Task: estimate the ML-DFT-r2SCAN result for the (010) face of ZnBeTe2 [Pmn21].
Answer: surface energy 0.3 J/m2

Q: What does ML-DFT-r2SCAN give for the (010) face of InTi2Nb4W [C2/m]?
A: The work function is 4.5 eV.

Q: What does ML-r2SCAN+rVV10 give for the (010) face of CuInSnSe3 [Cmcm]?
A: The ionization energy is 4.7 eV.

Q: What does ML-r2SCAN+U give for the (010) surface of Li2CrO3 [Cmc21]?
A: The ionization energy is 4.4 eV.

Task: estimate the ML-DFT-r2SCAN result for a crystalline ScTaC2 gate on amorphous HfO2, with 2 O/nm² at the interface (remark: a learned potential made the glass).
Answer: unrelaxed work of separation 3.7 J/m²

Task: estimate the ML-DFT-r2SCAN result for AgMg2AlSe4 [I-42m].
Answer: static dielectric constant 7

Task: estimate the ML-r2SCAN+rVV10 result for Ag(001) on OsO2(101) (rutile structure) (remark: this method failed a lab check).
Answer: work of separation 1.4 J/m²

Q: What does ML-HSE06 on a learned potential's paths give for V_O migration in Ca5Cu3Sn2As3O21 [P212121] (ion charge: -2, path: the easiest)?
A: The migration barrier is 0.8 eV.